Surrogate-model predictions

β-Si3N4 (P63/m), Mg_Si-Sb_Si pair / estimated HSE06 / binding energy (positive if they attract) (Mg_Si(-2) + Sb_Si(+1) → Mg_Si–Sb_Si(-1)) 1.23 eV